Neural-network predictions for known or invented materials (not calculations).

film of LaSn₃ on GaP (110); ML-r²SCAN; interface energy 0.4 J/m²
film of YPt₃ on SiGe (001); ML-r²SCAN; interface energy -0.4 J/m²
film of ZrZn on BP (110); ML-r²SCAN; interface energy 0.5 J/m²
ErH2 on Ge(111); ML-r²SCAN; interface energy 0.4 J/m²